ML-r2SCAN+rVV10 predicts that γ-LiAlO2-type LiAlO2(100) covered by Ag(001) (remark: this method failed a lab check) has a work of separation of 0.5 J/m².